MgSO4 in I41/amd, (100) surface by ML-DFT-r2SCAN → surface energy σ 0.4 J m⁻²
Sc5CoN6 in C2/m, neutral N vacancy, N-rich by ML-DFT-r2SCAN → formation enthalpy 1.3 eV
YZnAsO in P4/nmm, No. 129, Li incorporated on the Zn sublattice by ML-r2SCAN with HSE06 band edges (remark: further charges may be stable) → ε(0/−) − Ev 0.0 eV
Ca4Sr7Ge6 in Im-3m, No. 229 by ML-DFT-r2SCAN → compression modulus 33 GPa
NaTaTeO6 in Imma, No. 74 by ML-DFT-r2SCAN → compression modulus 134 GPa
Ca3Pt2Cu4 in C2/m, No. 12 by ML-DFT-r2SCAN → predicted band gap 0.0 eV
BiTiNbO6 in P1, No. 1 by ML-r2SCAN+U → me* 2.0 m₀
Ta5WScC5(010) in Cm, No. 8 by ML-DFT-r2SCAN → vacuum work function 3.7 eV